compound; symmetry; functional; remark; top zone-centre optical mode [cm-1]
monoclinic SnMnSe4; C2/m, monoclinic; ML-r²SCAN; without LO-TO splitting; 265
orthorhombic IrCe2SeO8; Pnc2, orthorhombic; ML-r2SCAN+U; without LO-TO splitting; 719
Er2SiO4S; Cmce; ML-r²SCAN; without LO-TO splitting; 1012
tetragonal VGaAcSrS6; P4/nmm, tetragonal; ML-PBE0; without LO-TO splitting; 433
triclinic BiFe7VRb7Se14O46; P1, triclinic; ML-r²SCAN; without LO-TO splitting; 888
monoclinic K2FeF5·H2O; P21/m, monoclinic; ML-r2SCAN+U; without LO-TO splitting; 3713
La4Si4Se7S7; P4/ncc; ML-PBEsol; without LO-TO splitting; 553
monoclinic TaHfYO6; Pc, monoclinic; ML-HSE06; without LO-TO splitting; 840
orthorhombic Pt3Sc; Cmme, orthorhombic; ML-r²SCAN; without LO-TO splitting; 238
NaLiF2; Pnma; ML-r²SCAN; without LO-TO splitting; 568
orthorhombic AlCoCTe; Pna21, orthorhombic; ML-r²SCAN; without LO-TO splitting; 873
antifluorite K2Te; -; ML-HSEsol; without LO-TO splitting; 121
rhombohedral ZnBa2B6O12; R-3, rhombohedral; ML-r²SCAN; without LO-TO splitting; 1518
KSc(CO3)2; R-3c; ML-r2SCANh; without LO-TO splitting; 1536
InSc3Se6; P21/m; ML-r2SCAN+rVV10; without LO-TO splitting; 286
orthorhombic MnCuSiS4; Imma, orthorhombic; ML-r²SCAN; without LO-TO splitting; 437